ML-r2SCAN+rVV10 gives the (111) facet of In5Hg4Te (R-3m) a surface energy σ of 0.5 J m-2.
ML-DFT-r2SCAN gives Ga3RuNi2Zr3 (P-62m) a bulk elastic modulus of 156 GPa.
ML-DFT-r2SCAN predicts that Cd3W3N (P-6m2) has an intraband plasma frequency of 4.5 eV.
ML-r2SCAN+rVV10 gives the (10-10) facet of ZnCu2S3 (P63/mmc) a surface energy σ of 0.5 J m-2.
ML-r2SCAN+U gives Li3Be3CdAs2P3 (Cmme) (remark: without LO-TO splitting) a highest optical phonon frequency at Γ of 584 1/cm.
ML-DFT-r2SCAN gives MgLi6Te4 (Cmcm) an effective mass of electrons of 0.5 mₑ.
ML-r2SCAN+rVV10 predicts that the (10-11) facet of ZrO (P63/mmc) has a surface energy σ of 1.9 J m-2.
ML-DFT-r2SCAN predicts that Li6Zr6Mn2Al9Zn4S34 (P3m1) has an estimated E_g of 0.0 eV.